Learned estimates of DFT results for materials that may not exist.

[ML-r2SCAN] scandium tantalum oxide Sc3TaO (Pm): R at λ = 650 nm = 51 %
[ML-r2SCAN] Ru2Ni2Ir3 (C2/m): R at λ = 650 nm = 77 %
[ML-r2SCAN] Zr8C3N2 (C2/m): R at λ = 650 nm = 49 %
[ML-r2SCAN] NdRuSbO (P4/nmm): R at λ = 650 nm = 44 %
[ML-r2SCAN] zirconium palladium hafnium germanide Zr2Pd3Hf4Ge (P-4m2): R at λ = 650 nm = 58 %
[ML-r2SCAN+U] strontium copper rhodium oxide SrCu3Rh4O12 (Im-3): R at λ = 650 nm = 34 %
[ML-r2SCAN] Co-In compound CoIn6 (P4/mmm): R at λ = 650 nm = 75 %
[ML-r2SCAN] Ba-Pd-Rh-Sn compound Ba2PdRhSn4 (Amm2): R at λ = 650 nm = 42 %
[ML-r2SCAN] Y2ZrGa24Ag3Mo6 (P1): R at λ = 650 nm = 55 %
[ML-r2SCAN] GeTi2Ga4 (I4/mmm): R at λ = 650 nm = 51 %
[ML-r2SCAN] Ta-Nb-Rh compound TaNb2Rh (C2): R at λ = 650 nm = 68 %
[ML-r2SCAN] Y-Bi-Pt-Rh compound YBi3Pt6Rh6 (P4mm): R at λ = 650 nm = 64 %
[ML-r2SCAN] barium palladium phosphide BaPd4P2 (P42/mnm): R at λ = 650 nm = 55 %
[ML-r2SCAN] TlPt2Sn (Fm-3m): R at λ = 650 nm = 59 %
[ML-r2SCAN] LaYCu2Bi2Sb2 (P4/nmm): R at λ = 650 nm = 49 %
[ML-r2SCAN+rVV10] In6Cu4Sn7Sb5 (Cm): R at λ = 650 nm = 70 %